These calculated values have been blurred a little, so none is exact

compound & space group & case & functional & remark & result \\
\hline
monoclinic HfO2 & - & S on O's site next to interstitial Cu & approximate HSE06 & a level of S_O–Cu_i may be missing & binding energy associated with S_O(+2) + Cu_i(+2) → S_O–Cu_i(+4) -0.28 eV \\
fluorite CaF2 & - & O on F's site next to Y on Ca's site & approximate HSE06 & the host may rearrange around O_F–Y_Ca(+2) & thermodynamic +2/+1 level above the valence band 1.36 eV \\
4H-SiC & P63mc & first-neighbour pair formed by a single F atom replacing C and a single Ga atom replacing Si & approximate HSE06 & - & binding energy (positive if they attract) (between neutral defects) 3.45 eV \\
alpha-quartz SiO2 & P3221 & interstitial H next to interstitial O & approximate HSE06 & - & ε(0/-1) − E_V 2.77 eV \\
silicon & - & diffusing Fe interstitials, q = 0, unpaired electrons: 2 & approximate HSE06 & - & migration barrier (in all three dimensions) 0.8 eV \\
hexagonal BN & - & one Al atom in place of a host B atom immediately neighbouring Si on the B sublattice & approximate HSE06 & - & energy lowering upon pairing, Al_B(0) + Si_B(-1) → Al_B–Si_B(-1) 1.03 eV \\
HfZrO4 & Pc & nearest-neighbour pair of the F-on-O substitution and one Al atom in place of a host Hf atom, an ordered alloy & approximate HSE06 & - & ε(+1/0) − E_V 1.23 eV \\
wurtzite AlN & - & Ge occupying one Al site with a vacancy left by a missing Al atom as its nearest neighbour & approximate HSE06 & v_Al can rearrange into a lower defect & binding energy at E_F = the valence band's top -0.68 eV \\